amorphous Si15As25S60 by an ML model of a learned potential -> ρ 2.35 g cm⁻³
amorphous Si0.73Y0.18Ti0.09O1.141N0.513 by an ML model of a learned potential -> ρ 3.17 g cm⁻³
amorphous Ga10Sb23Te67 by an ML model of a learned potential -> ρ 5.84 g cm⁻³
amorphous Ge0.93Al0.07O1.218N0.498 by an ML model of a learned potential -> ρ 3.71 g cm⁻³
amorphous As49Ga4Si7Se34Te6 by an ML model of a learned potential -> ρ 4.29 g cm⁻³
amorphous Sb83Mg9Ti8 oxynitride with 33% N by an ML model of a learned potential -> ρ 5.07 g cm⁻³
a-AlMgTaOx (Al:Mg:Ta = 70:20:10) by an ML model of a learned potential -> ρ 3.71 g cm⁻³
amorphous As13Se87 by an ML model of a learned potential -> ρ 4.12 g cm⁻³
amorphous Ge23As6Te12S59 by an ML model of a learned potential -> ρ 2.99 g cm⁻³
amorphous (SiO2)0.707(Ta2O5)0.105(MgO)0.188 by an ML model of a learned potential -> ρ 3.38 g cm⁻³
amorphous As5S95 by an ML model of a learned potential -> ρ 2.10 g cm⁻³
amorphous Ga31As5Se64 by an ML model of a learned potential -> ρ 4.48 g cm⁻³
amorphous Si72Sc22V6 oxynitride with 27% N by an ML model of a learned potential -> ρ 2.84 g cm⁻³
amorphous La51Si39Sc10 oxide by an ML model of a learned potential -> ρ 4.78 g cm⁻³
amorphous Ge9Si18Se73 by an ML model of a learned potential -> ρ 3.41 g cm⁻³
amorphous Si0.84La0.16O1.257N0.442 by an ML model of a learned potential -> ρ 3.23 g cm⁻³
amorphous As31Sb9Se17S43 by an ML model of a learned potential -> ρ 3.60 g cm⁻³
amorphous Ge4Si14Te82 by an ML model of a learned potential -> ρ 5.08 g cm⁻³
amorphous Ta48As43Mo9 oxynitride with 35% N by an ML model of a learned potential -> ρ 5.85 g cm⁻³
amorphous Ge30Se21S49 by an ML model of a learned potential -> ρ 2.82 g cm⁻³
amorphous Te19Se81 by an ML model of a learned potential -> ρ 4.50 g cm⁻³
amorphous Si80Y13Ta7 oxide by an ML model of a learned potential -> ρ 2.88 g cm⁻³
amorphous Ga22Si61Sb17 by an ML model of a learned potential -> ρ 4.33 g cm⁻³
amorphous Ge24As12Te53S11 by an ML model of a learned potential -> ρ 4.95 g cm⁻³